Task: estimate the ML-r2SCAN+rVV10 result for an InGaZnO4(11-20)/Sb2Te3(0001) junction (remark: this method failed a lab check).
Answer: interfacial work of separation 0.44 J m-2

Q: What does ML-r2SCAN+rVV10 give for a ThSiO4(110)/CdP2(100) junction, fit 2 (remark: this method failed a lab check)?
A: The interfacial work of separation is 0.56 J m-2.

Task: estimate the ML-r2SCAN+rVV10 result for Fm-3m LaTe(100) on R-3m BaGeF6(01-12) (remark: this method failed a lab check).
Answer: interfacial work of separation 0.63 J m-2

Q: What does ML-r2SCAN+rVV10 give for Immm V3B4(001) on P-1 HfZrO4(001) [baddeleyite (001)] (remark: this method failed a lab check)?
A: The interfacial work of separation is 2.77 J m-2.

Q: What does ML-r2SCAN+rVV10 give for a Sb(0001)/BaHCl(001) junction (remark: this method failed a lab check)?
A: The interfacial work of separation is 0.24 J m-2.

Task: estimate the ML-r2SCAN+rVV10 result for a CoSi(100)/hexagonal Co(0001) junction (remark: this method failed a lab check).
Answer: interfacial work of separation 3.99 J m-2

Q: What does ML-r2SCAN+rVV10 give for Cm ScAl3N4(010) [wurtzite (11-20)] on Ia-3 Mg3P2(100) (remark: this method failed a lab check)?
A: The interfacial work of separation is 1.28 J m-2.

Task: estimate the ML-r2SCAN+rVV10 result for P63mc CdSe(10-10) on P-3m1 Er2O2Se(0001) (remark: this method failed a lab check).
Answer: interfacial work of separation 0.48 J m-2

Q: What does ML-r2SCAN+rVV10 give for a ZrB12(110)/RbNdSe2(0001) junction (remark: this method failed a lab check)?
A: The interfacial work of separation is 0.38 J m-2.

Task: estimate the ML-r2SCAN+rVV10 result for a WP2(010)/BaAu2P4(111) junction (remark: this method failed a lab check).
Answer: interfacial work of separation 1.30 J m-2

Task: estimate the ML-r2SCAN+rVV10 result for P-3m1 Ag2F(10-10) on F-43m CdTe(100) (remark: this method failed a lab check).
Answer: interfacial work of separation 1.01 J m-2

Task: estimate the ML-r2SCAN+rVV10 result for Pm-3m HoRh(110) on Fm-3m GeTe(100) (remark: this method failed a lab check).
Answer: interfacial work of separation 1.94 J m-2

Q: What does ML-r2SCAN+rVV10 give for a Pd(100)/CuS2(100) junction (remark: this method failed a lab check)?
A: The interfacial work of separation is 2.19 J m-2.

Q: What does ML-r2SCAN+rVV10 give for a KBr(110)/Sb2Te2Se(0001) junction (remark: this method failed a lab check)?
A: The interfacial work of separation is 0.21 J m-2.

Task: estimate the ML-r2SCAN+rVV10 result for an YPt2(110)/Mo(110) junction, fit 2 (remark: this method failed a lab check).
Answer: interfacial work of separation 3.91 J m-2

Task: estimate the ML-r2SCAN+rVV10 result for a ScAlN2(100) [wurtzite (11-20)]/LiH(100) junction (remark: this method failed a lab check).
Answer: interfacial work of separation 1.08 J m-2